Estimates from a network trained on simulations (not calculations)

According to ML-r2SCAN+rVV10, Zr2Ta2Ga3S9 in R-3m has a formation enthalpy of -1.2 eV atom⁻¹. At the ML-r2SCAN level, TiV₇Si₆Ge₂As₈ in I4mm shows a formation enthalpy of -0.4 eV atom⁻¹. According to ML-r2SCAN, CaLa₂ScIn₄Ge₂ in P6/mmm has a formation enthalpy of -0.7 eV atom⁻¹. According to ML-r2SCAN+U, PbCo₂V₂O₈ in Pmmn has a formation enthalpy of -1.9 eV atom⁻¹. According to ML-r2SCAN+rVV10, Lu₂C₃Se₅ in C2/m has a formation enthalpy of -0.8 eV atom⁻¹. According to ML-r2SCAN, LaSc₂Se₃ in P-3m1 has a formation enthalpy of -1.9 eV atom⁻¹. According to ML-r2SCAN, Hf4IrPt3 in Pmm2 has a formation enthalpy of -1.2 eV atom⁻¹. According to ML-r2SCAN, La3CoSn3 in C2/m has a formation enthalpy of -0.7 eV atom⁻¹.